ML estimates for known or invented materials:

The Pd–Sb antisite pair in CaHf₂Ga₂₄Sb₂Pd [P4/mmm] (charge: 0) was studied in ML-r²SCAN, where its total energy change on exchanging the positions of two nearby atoms equals 0.61 eV.